| compound | space group | system | functional | VBM depth below vacuum [eV] |
|---|---|---|---|---|
| C₂₄H₄₄N₂O₄ | P-1, no. 2 | (001) surface plane | ML-r²SCAN+rVV10 | 4.49 |
| Y7V8O24 | P1 | (100) surface | ML-r²SCAN+rVV10 | 3.59 |